Estimated by a model fitted to DFT

InGaAs2 (P-4m2), B_i, q = -1, ordered zinc-blende by ML-predicted r2SCAN => kinetic barrier to long-range diffusion 0.98 eV
Sc2O3 (Ia-3), Sn(i)^+4, bixbyite by ML-r2SCAN => rate-limiting migration barrier 2.14 eV
Al2O3, P_O + V_O complex [-1], corundum by estimated r2SCAN => migration barrier 4.88 eV
zinc-blende ZnTe, Cu substituting Zn and migrating via a Zn vacancy in charge state -1 by estimated r2SCAN => kinetic barrier to long-range diffusion 1.36 eV
TiO2 (P42/mnm), interstitial Pd, q = +3, rutile by ML-predicted r2SCAN => migration barrier 0.9 eV
ZnO (P63mc), interstitial Pt atom in charge state +2, wurtzite by ML-predicted r2SCAN => diffusion barrier 1.16 eV
SiC (F-43m), interstitial Au diffusion, 3C, charge -1 by ML-estimated r2SCAN => migration barrier 1.81 eV
SiO2 (P3221), F migration by the interstitial mechanism, α-quartz, charge +1 by ML-estimated HSE06 => activation energy for migration 1.63 eV
garnet Y3Al5O12, interstitial Lu [+3] by ML-predicted HSE06 => activation energy for migration 1.48 eV
polar orthorhombic HfO2, interstitially diffusing Br with charge +3 by estimated r2SCAN => hopping barrier for long-range diffusion 1.65 eV
WS2, Hf on interstitial sites in charge state +4, bulk 2H by ML-predicted HSE06 => migration energy 1.52 eV
fluorite CaF2, I_i in the +1 charge state by ML-estimated r2SCAN => kinetic barrier to long-range diffusion 1.14 eV
Hf0.5Zr0.5O2 in hafnia's polar orthorhombic form, with Hf and Zr in alternate (001) planes, As atom at an interstitial site in charge state +1 by ML-r2SCAN => activation energy for migration 1.17 eV
ZnS (F-43m), Sn on interstitial sites, q = 0, zinc-blende by ML-estimated HSE06 => kinetic barrier to long-range diffusion 0.76 eV
diamond, 0 state of the interstitial As atom by ML-estimated r2SCAN => migration energy 4.32 eV
SnO, Co in interstitial configuration, q = 0, tetragonal by estimated r2SCAN => activation energy for migration 0.6 eV
Si, W_Si–V_Si complex in charge state +2, diamond-cubic by ML-estimated r2SCAN => energy barrier for diffusion (excluding formation) 2.02 eV
TaC, Ta-site Au with an adjacent Ta vacancy, rock-salt by ML-predicted r2SCAN => energy barrier for diffusion (excluding formation) 4.27 eV
ZrO2, S on O moving with a neighbouring V_O carrying total charge +2, tetragonal by ML-predicted r2SCAN => migration barrier 1.58 eV
GeO2 (P42/mnm), C_O–V_O complex with charge +2, rutile by surrogate r2SCAN => rate-limiting migration barrier 2.57 eV
SiGe (F-43m), interstitial nickel diffusion, ordered zinc-blende, charge 0 by estimated r2SCAN => migration enthalpy 0.47 eV
Si2N2O, +2 state of Sn in interstitial configuration, orthorhombic by ML-estimated r2SCAN => rate-limiting migration barrier 1.09 eV
AlN (P63mc), +1 state of interstitially diffusing Pt, wurtzite by ML-predicted r2SCAN => rate-limiting migration barrier 1.18 eV
zinc-blende AlAs, +2 state of S in interstitial configuration by surrogate r2SCAN => kinetic barrier to long-range diffusion 1.33 eV